Approximate values: calculated results with some random noise added.

If approximate r²SCAN is used for diffusion of Rh-site Zr via Rh vacancies in rhodium (Fm-3m, cubic, fcc), the resulting activation energy for diffusion is about 4.08 eV.
We consider crystalline NbC on amorphous ZrO2 (remark: a learned potential made the glass), for which the approximate r²SCAN work of adhesion W<sub>ad</sub> for rigid separation is about 1.9 J/m2.
Next is cobalt containing dissolved phosphorus at 400 kelvin, where approximate r²SCAN puts the grain boundary segregation free energy at -1.2 eV.
The approximate PBE0 prediction for the E<sub>b</sub> (Zn<sub>In</sub><sup>-1</sup> + H<sub>i</sub><sup>+1</sup> → (Zn<sub>In</sub>–H<sub>i</sub>)<sup>0</sup>, isolated defects minus complex) of a pair made of a substitutional Zn impurity at the In site and H in an interstitial position in c-indium oxide is about 0.81 eV.
In this work, the change in electron barrier height (ΔΦ<sub>B</sub>,n) for Sb for Si in the film (site 3, with 3 Y and 3 Si as neighbours) at a contact of amorphous Y0.33Si0.67 on Si, sample 4 at the approximate HSE06+SOC level is 0.1 eV.
Approximate r²SCAN puts the substitutional dopant energy in the sixth silicon atomic layer from the interface, referenced to the primary interface site for N incorporated on Ge or Si sites at the boundary between the Si<sub>0.5</sub>Ge<sub>0.5</sub> layer and the underlying Si(111) (1.95×10¹⁴/cm²) (remark: another sort of site lies lower; the alloy is an ordered stand-in) at about 0.21 eV.
Based on approximate HSE06, the E<sub>b</sub> (neutral defects, isolated defects minus complex) for a pair made of a substitutional Cl impurity at the O site and a substitutional S impurity at the O site in wurtzite zinc oxide is estimated at about -0.70 eV.
The short answer is that the approximate HSE06 E<sub>b</sub> (neutral defects, isolated defects minus complex) for a pair made of a substitutional La impurity at the Zr site and a substitutional Y impurity at the Hf site in ordered Hf<sub>0.5</sub>Zr<sub>0.5</sub>O<sub>2</sub> (Pc, monoclinic, modeled as an ordered alloy) is 1.23 eV.
Method: approximate HSE06; property: E<sub>b</sub> (Fermi level at the valence band maximum, isolated defects minus complex); structure: a pair made of a substitutional B impurity at the Al site and a substitutional Sc impurity at the Al site in w-aluminum nitride; value: 0.6 eV.
